# Predictions of a model fitted to DFT for materials that may not exist (not calculations)

| Crystal | Space group | System | Method | Remark | Result |
|---|---|---|---|---|---|
| LaBr3 | C2/m | at 300 K | ML-r²SCAN+rVV10 | - | percent of heat-carrying phonon scattering due to four-phonon processes 14 |
| La3Co3P3Pt6Au2 | P6/mmm | - | ML-r2SCAN | - | cell volume per atom 18 A^3/atom |
| NaLaGa4S8 | Fddd | - | ML-HSE06 | - | predicted min. direct gap 3.2 eV |
| K2TiI3Br3O18 | P-1 | - | ML-r2SCAN | - | phonon cut-off frequency ν_max 901 1/cm |
| Cs2MoO3(O2) | P1 | - | ML-r2SCAN | - | VB1–VB2 splitting 0.08 eV |
| KNaCoTeS | C2/c | - | ML-r²SCAN+rVV10 | - | phonon cut-off frequency ν_max 346 1/cm |
| Li2InO4 | I4_1/a | - | ML-r2SCAN | - | specific heat c_v at 298 K 0.68 kJ/(kg K) |
| PdGe | C2/m | - | ML-r2SCAN | - | volume-specific absorption cross-section σ_abs/V of a small sphere in H₂O (400–700 nm) 15 μm²/μm³ |
| BaDy6HfO12 | Imma | - | ML-r2SCAN | 4f levels left out | predicted min. direct gap 4.2 eV |
| Rb5CuF8 | Cmmm | - | ML-r2SCAN | - | magnetic moment 0.00 μB per atom |
| Nb4Se2S3O3 | C2 | - | ML-r2SCAN | - | C13 18 GPa |
| LaCdSe2I | Pnma | - | ML-r²SCAN+rVV10 | - | ratio of bulk to shear moduli (K/G) 2.3 |
| TlOsOCl4 | C2/m | - | ML-r²SCAN+rVV10 | - | volume-specific absorption cross-section σ_abs/V of a small sphere in H₂O (400–700 nm) 23 μm²/μm³ |
| Hf8NGe3O3 | R-3m | - | ML-r²SCAN+rVV10 | - | imaginary dielectric function ε_2 (interband only) at 1.25 eV 26 |
| CoInF6 | P-31c | at 300 K | ML-r²SCAN+U | - | frequency ω at which the normalized cumulative κ_L reaches 90% 146 1/cm |
| Ti2PTe2 | R-3m | - | ML-r2SCAN | - | electronic density of states at the Fermi level N(E_F) 0.43 per eV per atom |